Estimates, from a fitted model

# ML-estimated band gap [eV]; ML-estimated Debye characteristic temperature [kelvins]
Ba0.98O3SnSr0.02: 3.2 523
Al0.05La1.95O3: 5.6 355
BN0.95Bi0.05: 3.7 935
Cu0.5In2.5O4 (Fd-3m, #227): 1.9 400
C0.7N0.3: 3.3 422
Hg2SbN3 (P63mc): 0.9 217
Rb2Si3ZnS8: 4.2 247
NbCs7P4: 1.5 121
Cr0.2S0.8O3: 2.7 276
B6Br3O2 (P21/c, #14): 3.3 262
Na7PN4 (P-43n): 2.0 452
Bi2Cd4I3: 1.5 118
SnSeO: 1.5 249
TlGdSe2: 1.6 176
Na2Al2SnS6: 2.9 242
H1.8Cl0.2: 10.6 171
Se3SrZr: 1.2 241
La0.06Yb1.94S3O12: 3.9 330
SrTi0.9Zr0.1N2: 1.6 436
CoPSe: 0.43 507
CsCa0.98Tm0.02Cl1.4Br1.6: 7.0 176
Ga8C3N4: 1.7 521
AgIO3.76Br0.24: 3.0 191
Bi2Al2Na2Se3Cl8: 2.2 179
Ga2Ho4KSbSe11: 1.8 210
Ge3As2: 0.78 298
Mo2Mn3Sr5O15: 1.1 445
ZnSn0.96Ge0.04Sb2: 0.35 240
In2Ba3TeO5: 1.9 257
Cs2Ba3As4O14: 4.7 257
Cu4Sr6RbSe8Cl5: 1.8 222
ZrMo1.9Te0.1O8: 3.2 359